Estimates for ideal, clean interfaces

crystal; functional; separation work [J/m2]
TiW(110) [bcc (110)]/magnesium diboride (10-11) interface; surrogate r2SCAN+rVV10; 4.21
dititanium nitride (111)/Zr2InN(0001) interface; surrogate r2SCAN+rVV10; 3.83
R-3m Sr2NBr(10-14) on Pm-3m CsPbF3(110); surrogate r2SCAN+rVV10; 0.71
titanium disilicide (010) [Fddd]/YZn(100) interface; surrogate r2SCAN+rVV10; 3.08